Calculated results with some random noise added

Formula	Symmetry	System	Method	Remark	Result
alpha-GaN	-	Mn_Ga-V_Ga pair	approximate HSE06	-	binding energy (positive if they attract) (Mn_Ga(+1) + v_Ga(+1) → Mn_Ga–v_Ga(+2)) 0.74 eV
rhombohedral LaAlO3	-	Mg_Al substitution next to a V_O vacancy	approximate HSE06	-	binding energy (positive if they attract) (Mg_Al(-1) + v_O(+2) → Mg_Al–v_O(+1)) 0.54 eV
diamond cubic Si	Fd-3m	Bi_Si-N_i pair	approximate HSE06	-	+2/+1 thermodynamic level (from VBM) 0.1 eV
c-In2O3	-	nearest-neighbour pair of one W atom in place of a host In atom and Mg on the In sublattice	approximate HSE06	-	binding energy with pair and constituents neutral 3.16 eV
alpha-SnO	P4/nmm	1NN complex of one In atom in place of a host Sn atom with a vacant Sn site	approximate HSE06	-	binding energy of the pair in charge state -1 -0.01 eV
InGaZnO4	P2/m	V_Ga-H_i complex, an ordered alloy	approximate HSE06	v_Ga can rearrange into a lower defect	charge-conserving binding energy for v_Ga(-3) + H_i(+1) → v_Ga–H_i(-2) 2.26 eV
α-Al2O3	-	one N atom in place of a host O atom as a nearest neighbour of substitutional Mg on the Al site	approximate HSE06	Mg_Al–N_O(-2) is lower with its parts further apart	ε(-1/-2) above the valence band maximum 3.41 eV
Hf0.5Zr0.5O2 in hafnia's polar orthorhombic form, with Hf and Zr in alternate (001) planes	-	first-neighbour pair formed by substitutional Ti on the Hf site and F on the O sublattice	approximate HSE06	-	binding energy associated with F_O(+1) + Ti_Hf(-1) → F_O–Ti_Hf(0) 0.77 eV
α-quartz SiO2	-	carbon on the oxygen site paired with an extra, interstitial lithium atom	approximate HSE06	-	energy of the 0/-1 transition above the valence band top 3.9 eV
diamond	-	V_C vacancy beside a Mg_C substitution	approximate HSE06	Mg_C–v_C(-3) may not be converged	pair binding energy (Mg_C(-2) + v_C(-1) → Mg_C–v_C(-3)) 6.54 eV
β-Ga2O3	-	complex of Al substituting for Ga and N at an O site	approximate HSE06	-	energy of the 0/-1 transition above the valence band top 2.75 eV
NiSi2	Fm-3m	Nb migration by the vacancy mechanism, fluorite-type, on Ni's site, paired with a vacancy of Ni	approximate r2SCAN	The r2SCAN search in 96 sites also met a path whose top is at only about 2.6 eV	migration enthalpy (in all three dimensions) 3.07 eV
α-quartz GeO2	P3121	complex of Al on the Ge site and Hf at a Ge site	approximate HSE06	-	fixed-charge binding energy (q = -1) 0.01 eV
m-ZrO2	-	F on O's site next to Ge on Zr's site	approximate HSE06	-	binding energy (attraction positive) for F_O(+1) + Ge_Zr(0) → F_O–Ge_Zr(+1) 0 eV
4H-SiC	-	first-neighbour pair formed by one Sc atom in place of a host Si atom and the Al_Si substitutional defect	approximate HSE06	-	-1/-2 charge-state transition energy above the VBM 0.79 eV
CaF2	-	P in interstitial configuration with charge +5, fluorite-type	approximate r2SCAN	7 of the search's elastic bands or relaxations gave no result, which could hide a lower path; In r2SCAN a form with the displaced host atom further from the guest, or the host further rearranged, lies up to 0.1 eV below the lowest compact form; In r2SCAN the search met a form with two or more host atoms on other elements' sites, 2.6 eV under the path's top	energy barrier for diffusion (excluding formation) (in all three dimensions) 3.23 eV